Properties predicted by machine learning.

formula  symmetry  functional  result
NaSrSc intermetallic  P-3m1  ML-r2SCAN, quasi-harmonic to first order  mean linear thermal expansion coefficient at 300 K from r2SCAN 23.6 ppm/°C
Ta3Al intermetallic  Pm-3n  ML-r2SCAN, quasi-harmonic to first order  mean linear thermal expansion coefficient at 300 K from r2SCAN 6.6 ppm/°C
YNiSi3 (yttrium nickel silicide)  Cmmm  ML-r2SCAN, quasi-harmonic to first order  mean linear thermal expansion coefficient at 300 K from r2SCAN 9.2 ppm/°C
Sc6Ni18Ge11 (scandium nickel germanide)  Immm  ML-r2SCAN, quasi-harmonic to first order  mean linear thermal expansion coefficient at 300 K from r2SCAN 12.3 ppm/°C
Li9LaYZnAg4Ru2  Imm2  ML-r2SCAN, quasi-harmonic to first order  mean linear thermal expansion coefficient at 300 K from r2SCAN 20.9 ppm/°C
Rb2TlInS8 (rubidium thallium indium sulfide)  I-42d  ML-r2SCAN+rVV10  direction-averaged coefficient of linear thermal expansion (CLTE) at 300 K 24.5 ppm/°C
Mg4Mn3Zn4Co intermetallic  P4122  ML-r²SCAN  direction-averaged coefficient of linear thermal expansion (CLTE) at 300 K 17.4 ppm/°C
CsSnF3  Pm-3m  ML-r2SCAN, quasi-harmonic to first order  mean linear thermal expansion coefficient at 300 K from r2SCAN 27.1 ppm/°C